# Approximate values from a learned model for known or invented materials (not first-principles results)

HoRhSn in Pnma by ML-DFT-r2SCAN -> reflectivity for light of wavelength 650 nm 45.6 %
Ti₁₁SbP₂Pt in Cmcm by ML-DFT-r2SCAN -> reflectivity for light of wavelength 650 nm 57.5 %
SrLaRu₂O₆ in P3m1 by ML-r²SCAN+U -> reflectivity for light of wavelength 650 nm 20.0 %
Rh₆AuGe₅ in Immm by ML-DFT-r2SCAN -> reflectivity for light of wavelength 650 nm 52.2 %
IrSr3 in Pm-3m by ML-DFT-r2SCAN -> reflectivity for light of wavelength 650 nm 49.3 %
InCoZnP in P2/m by ML-DFT-r2SCAN -> reflectivity for light of wavelength 650 nm 54.4 %
La₃CuGa₃Ge₂ in P-62m by ML-DFT-r2SCAN -> reflectivity for light of wavelength 650 nm 58.2 %
YAg₂Sn in Ima2 by ML-DFT-r2SCAN -> reflectivity for light of wavelength 650 nm 53.8 %
Ti2AgZn3 in P4/mmm by ML-DFT-r2SCAN -> reflectivity for light of wavelength 650 nm 56.0 %
Y₂Ir₅B₂Cu in P4/mbm by ML-DFT-r2SCAN -> reflectivity for light of wavelength 650 nm 51.5 %
USbS in P4/nmm by ML-DFT-r2SCAN -> reflectivity for light of wavelength 650 nm 46.2 %
Mg₂YAg₅ in I4/mmm by ML-DFT-r2SCAN -> reflectivity for light of wavelength 650 nm 68.4 %
SrYAl6 in Pmm2 by ML-DFT-r2SCAN -> reflectivity for light of wavelength 650 nm 63.4 %
Pt₈Ga₂P in P4/mmm by ML-DFT-r2SCAN -> reflectivity for light of wavelength 650 nm 64.0 %
Ba₂LaCrBi₆Se₅ in Pnma by ML-r²SCAN+rVV10 -> reflectivity for light of wavelength 650 nm 39.3 %
Y₂Ni₃Sb₃As in P-4m2 by ML-DFT-r2SCAN -> reflectivity for light of wavelength 650 nm 51.6 %
Li₂SrRuSi in Cmcm by ML-DFT-r2SCAN -> reflectivity for light of wavelength 650 nm 49.1 %
SrMg₂Al₄Ge₇ in C2/m by ML-DFT-r2SCAN -> reflectivity for light of wavelength 650 nm 48.5 %
Sr3Co7Sn2 in R-3m by ML-DFT-r2SCAN -> reflectivity for light of wavelength 650 nm 54.6 %
MgTi₃Pt₂C₂ in P3m1 by ML-DFT-r2SCAN -> reflectivity for light of wavelength 650 nm 48.2 %
BaHf₂MgCo in P2₁/m by ML-DFT-r2SCAN -> reflectivity for light of wavelength 650 nm 52.3 %
CaTaAg6 in P4/mmm by ML-DFT-r2SCAN -> reflectivity for light of wavelength 650 nm 61.8 %
ordered BaMg₄.₃₇₅Cd₀.₆₂₅ in P-3m1 by ML-DFT-r2SCAN -> reflectivity for light of wavelength 650 nm 72.9 %
La₃U₃AgBiBr₆ in I4₁32 by ML-r²SCAN+rVV10 -> reflectivity for light of wavelength 650 nm 29.3 %
Cu₄AuMg in C2/m by ML-DFT-r2SCAN -> reflectivity for light of wavelength 650 nm 85.5 %
CaZn4 in Immm by ML-DFT-r2SCAN -> reflectivity for light of wavelength 650 nm 77.0 %
Y₄Ir₂Ag in I4cm by ML-DFT-r2SCAN -> reflectivity for light of wavelength 650 nm 52.5 %
Ra2Ag3P4 in Ibam by ML-DFT-r2SCAN -> reflectivity for light of wavelength 650 nm 30.6 %
Sr3RhPt2In2Ge in Amm2 by ML-DFT-r2SCAN -> reflectivity for light of wavelength 650 nm 54.3 %
ordered Zr₀.₇₅Ti₀.₂₅Sb in R3 by ML-DFT-r2SCAN -> reflectivity for light of wavelength 650 nm 48.8 %
AuSnSiSe₃ in Cmcm by ML-DFT-r2SCAN -> reflectivity for light of wavelength 650 nm 39.1 %
NbV₃C₂P₂ in P3m1 by ML-DFT-r2SCAN -> reflectivity for light of wavelength 650 nm 54.4 %